These calculated values have been blurred a little, so none is exact

At the approximate HSE level, Mg on Ga's site next to interstitial H in zinc-blende GaP (F-43m) shows a transition level above valence band (0/-2) of 2.14 eV.

According to approximate HSE, Si on Ga's site next to a vacancy of Ga in CuAu-I ordered InGaAs2 (P-4m2) (an ordered alloy) (remark: Si_Ga–v_Ga can rearrange into a lower defect; v_Ga can rearrange into a lower defect) has a binding energy (positive if they attract) (Si_Ga(+1) + v_Ga(-2) → Si_Ga–v_Ga(-1)) of 0.47 eV.

According to approximate HSE, the V_Si–Ge_Si pair in Si has a binding energy (positive if they attract) (between neutral defects) of 0.73 eV.

According to approximate HSE, C on Si's site next to C on Si's site in β-Si3N4 (P63/m) has a transition level above valence band (+1/0) of 0.73 eV.

At the approximate HSE level, the Ti_Al–Be_Al pair in AlN shows a binding energy (positive if they attract) (Be_Al(-1) + Ti_Al(+1) → Be_Al–Ti_Al(0)) of 0.53 eV.

According to approximate HSE, Nᵢ diffusion in fluorite-type CaF₂ (Fm3̄m) (singly positive, unpaired electrons: 2) has a migration barrier (in all three dimensions) of 0.97 eV.

At the approximate HSE level, the Sn_Ga–Ca_Ga pair in monoclinic Ga₂O₃ shows a binding energy (positive if they attract) (Ca_Ga(-1) + Sn_Ga(+1) → Ca_Ga–Sn_Ga(0)) of 0.62 eV.

At the approximate HSE level, C on O's site next to Ge on Si's site in alpha-quartz SiO2 (P3221) (remark: C_O–Ge_Si(+3) can rearrange into a lower defect; C_O–Ge_Si(+3) has rearranged away from the named sites; C_O–Ge_Si(+3) may not be converged; C_O–Ge_Si(+2) has rearranged away from the named sites; C_O–Ge_Si can rearrange into a lower defect; the host may rearrange around C_O–Ge_Si(+3)) shows a transition level above valence band (+3/+2) of 0.05 eV.

According to approximate HSE, C on O's site next to La on Zr's site in monoclinic ZrO2 (P21/c) (remark: the host may rearrange around C_O–La_Zr(+5); C_O–La_Zr(+5) may not be converged; C_O(+6) may not be converged) has a binding energy (positive if they attract) (C_O(+6) + La_Zr(-1) → C_O–La_Zr(+5)) of 1.66 eV.

According to approximate HSE, Feᵢ diffusion in zincblende BN (F4̄3m) (net charge 0, unpaired electrons: 2) has a migration barrier (in all three dimensions) of 1.04 eV.

According to approximate HSE, C on O's site in alpha-Al2O3 (R-3c) has a transition level above valence band (+2/0) of 2.63 eV.

At the approximate HSE level, Ta on Mo's site next to interstitial H in 2H-MoS2 (P63/mmc) shows a binding energy (positive if they attract) (Ta_Mo(-1) + H_i(0) → Ta_Mo–H_i(-1)) of -0.08 eV.